A fitted model's guesses for materials that may not exist (not simulated directly)

| Crystal | Functional | Remark | Result |
|---|---|---|---|
| amorphous Si45Sr39La16 oxide | ML-DFT-HSE06 | a learned potential made the glass | predicted Eg (with band tails) 5.40 eV |
| amorphous Si40Y32Ta16Ti12 oxide | ML-DFT-r2SCAN | a learned potential made the glass | predicted Eg (with band tails) 3.47 eV |
| amorphous Se0.49As0.4Si0.11 | ML-r2SCAN+D3 | a learned potential made the glass | predicted energy gap excluding band tails 1.79 eV |
| amorphous Al48Ba27Si13Ta12 oxide | ML-DFT-HSE06 | a learned potential made the glass | predicted Eg (with band tails) 5.23 eV |